A fitted model's guesses for known or invented materials (not simulated directly).

With ML-r²SCAN+rVV10 with HSE06 band edges, we obtain for P-3m1 Ho2O2Se(0001) on Fm-3m ZrO2(110) (remark: 4f levels left out) a valence band discontinuity ΔE_v (positive if higher in Ho2O2Se) of 2.13 eV.
Calculations on Ge2Sb2Te5 (0001) (P-3m1) on TiO2 (101) (P42/mnm) with ML-r²SCAN+rVV10 with HSE06 band edges yield a valence band discontinuity ΔE_v (positive if higher in Ge2Sb2Te5) of 2.64 eV.
Calculations on InI (010) (Cmcm) on SiO2 (10-11) (P3221), fit 2 with ML-r²SCAN+rVV10 with HSE06 band edges yield a valence band discontinuity ΔE_v (positive if higher in InI) of 4.29 eV.
With ML-r²SCAN+rVV10 with HSE06 band edges, we obtain for FeF2 (001) (P42/mnm) on CsO (011) (Immm) a valence band discontinuity ΔE_v (positive if higher in FeF2) of -1.55 eV.
With ML-r²SCAN+rVV10 with HSE06 band edges, we obtain for RbIO3 (11-20) (R3m) on Bi2Se3 (0001) (R-3m) a valence band discontinuity ΔE_v (positive if higher in RbIO3) of -0.87 eV.
With ML-r²SCAN+rVV10 with HSE06 band edges, we obtain for InGaAs2 (100) (P-4m2) [zincblende (110)] on Se (10-10) (P3121) a valence band discontinuity ΔE_v (positive if higher in InGaAs2) of 0.35 eV.
With ML-r²SCAN+rVV10 with HSE06 band edges, we obtain for BaCu4S3 (011) (Cmcm) on GaAs (110) (F-43m) a valence band discontinuity ΔE_v (positive if higher in BaCu4S3) of -0.09 eV.
With ML-r²SCAN+rVV10 with HSE06 band edges, we obtain for SrAu2O4 (112) (I41/a) on BaAgP (11-20) (P63/mmc), fit 2 a valence band discontinuity ΔE_v (positive if higher in SrAu2O4) of -1.88 eV.
With ML-r²SCAN+rVV10 with HSE06 band edges, we obtain for SrMg2As2 (0001) (P-3m1) on La2Hf2O7 (110) (Fd-3m) a valence band discontinuity ΔE_v (positive if higher in SrMg2As2) of 3.54 eV.
Calculations on Ba3Nb2O8 (0001) (R-3m) on ZrMo2O8 (20-1) (C2/c) with ML-r²SCAN+rVV10 with HSE06 band edges yield a valence band discontinuity ΔE_v (positive if higher in Ba3Nb2O8) of 1.26 eV.
With ML-r²SCAN+rVV10 with HSE06 band edges, we obtain for Pm-3m SrTiO3(100) on C2/m SrBi2O4(100) a valence band discontinuity ΔE_v (positive if higher in SrTiO3) of -0.36 eV.
With ML-r²SCAN+rVV10 with HSE06 band edges, we obtain for LaAlO3 (10-11) (R-3c) on Te (10-10) (P3121) a valence band discontinuity ΔE_v (positive if higher in LaAlO3) of -2.82 eV.
With ML-r²SCAN+rVV10 with HSE06 band edges, we obtain for I41/amd Mg2NF(001) on I41/a CaZnF4(001) a valence band discontinuity ΔE_v (positive if higher in Mg2NF) of 4.54 eV.
Calculations on InSe (0001) (R3m) on CaSe (100) (Fm-3m) with ML-r²SCAN+rVV10 with HSE06 band edges yield a valence band discontinuity ΔE_v (positive if higher in InSe) of -0.51 eV.
Calculations on R-3m KDyS2(10-14) on R-3c NaNO3(11-20) with ML-r²SCAN+rVV10 with HSE06 band edges (remark: 4f levels left out) yield a valence band discontinuity ΔE_v (positive if higher in KDyS2) of 3.05 eV.
Calculations on SrSnO3 (001) (Pnma) on AgAlS2 (101) (I-42d) with ML-r²SCAN+rVV10 with HSE06 band edges yield a valence band discontinuity ΔE_v (positive if higher in SrSnO3) of -2.14 eV.
With ML-r²SCAN+rVV10 with HSE06 band edges, we obtain for CdZnTe2 (100) (P-4m2) [zincblende (110)] on CuGaSe2 (101) (I-42d) a valence band discontinuity ΔE_v (positive if higher in CdZnTe2) of 0.03 eV.
Calculations on Xe (100) (Fm-3m) on NaF (100) (Fm-3m) with ML-r²SCAN+rVV10 with HSE06 band edges yield a valence band discontinuity ΔE_v (positive if higher in Xe) of 0.38 eV.
With ML-r²SCAN+rVV10 with HSE06 band edges, we obtain for Fm-3m MgS(100) on R-3 CaPdF6(01-12) a valence band discontinuity ΔE_v (positive if higher in MgS) of 2.94 eV.
Calculations on ZnAl2O4 (110) (Fd-3m) on InGaN2 (010) (Pmc21) [wurtzite (10-10)] with ML-r²SCAN+rVV10 with HSE06 band edges yield a valence band discontinuity ΔE_v (positive if higher in ZnAl2O4) of -1.82 eV.
Calculations on BiPO4 (10-10) (P3121) on GaS (0001) (P63/mmc), fit 2 with ML-r²SCAN+rVV10 with HSE06 band edges yield a valence band discontinuity ΔE_v (positive if higher in BiPO4) of -2.57 eV.
Calculations on I4/mmm La2O2Te(101) on Fm-3m MgO(100) with ML-r²SCAN+rVV10 with HSE06 band edges yield a valence band discontinuity ΔE_v (positive if higher in La2O2Te) of 2.70 eV.
With ML-r²SCAN+rVV10 with HSE06 band edges, we obtain for P-3m1 Pd3P2S8(0001) on P3121 GeO2(10-10) a valence band discontinuity ΔE_v (positive if higher in Pd3P2S8) of 2.33 eV.
With ML-r²SCAN+rVV10 with HSE06 band edges, we obtain for NaRhO2 (0001) (R-3m) on KCuO2 (010) (Cmcm) a valence band discontinuity ΔE_v (positive if higher in NaRhO2) of 1.46 eV.
With ML-r²SCAN+rVV10 with HSE06 band edges, we obtain for CaAgP (10-10) (P-62m) on Sb2Te3 (0001) (R-3m) a valence band discontinuity ΔE_v (positive if higher in CaAgP) of 0.75 eV.
With ML-r²SCAN+rVV10 with HSE06 band edges, we obtain for ZrS3 (001) (P21/m) on PbTiO3 (100) (P4mm) a valence band discontinuity ΔE_v (positive if higher in ZrS3) of -1.06 eV.
With ML-r²SCAN+rVV10 with HSE06 band edges, we obtain for SrTiO3 (110) (Pm-3m) on AgScSe2 (10-10) (P-3m1) a valence band discontinuity ΔE_v (positive if higher in SrTiO3) of -2.75 eV.
Calculations on InGaSb2 (100) (P-4m2) [zincblende (110)] on HfS2 (0001) (P-3m1) with ML-r²SCAN+rVV10 with HSE06 band edges yield a valence band discontinuity ΔE_v (positive if higher in InGaSb2) of 1.79 eV.
With ML-r²SCAN+rVV10 with HSE06 band edges, we obtain for SrTiO3 (110) (Pm-3m) on SnO2 (101) (P42/mnm) a valence band discontinuity ΔE_v (positive if higher in SrTiO3) of 0.34 eV.
With ML-r²SCAN+rVV10 with HSE06 band edges, we obtain for Pnma Ca3SiO(001) on F-43m SiC(110) a valence band discontinuity ΔE_v (positive if higher in Ca3SiO) of 1.97 eV.
Calculations on SrS (100) (Fm-3m) on Bi2Te2Se (0001) (R-3m) with ML-r²SCAN+rVV10 with HSE06 band edges yield a valence band discontinuity ΔE_v (positive if higher in SrS) of -0.09 eV.
Calculations on ZrSiO4 (100) (I41/amd) on Cu2O (111) (Pn-3m) with ML-r²SCAN+rVV10 with HSE06 band edges yield a valence band discontinuity ΔE_v (positive if higher in ZrSiO4) of -3.27 eV.